Surrogate-model predictions

fluorite-type dysprosium dihydride (111) covered by rutile iridium oxide (100); ML-predicted r2SCAN+rVV10; work of separation 4.16 J/m²
orthorhombic perovskite sodium magnesium fluoride (010) covered by tetragonal calcium molybdate (001); ML-predicted r2SCAN+rVV10; work of separation 1.26 J/m²
Fm-3m NdSb(100) on Pm-3m TbMg(110); ML-predicted r2SCAN+rVV10; work of separation 1.13 J/m²
cubic cadmium sulfide (100) covered by perovskite Ti3AlN(100); ML-predicted r2SCAN+rVV10 (remark: this method failed a lab check: work of separation); work of separation 2.42 J/m²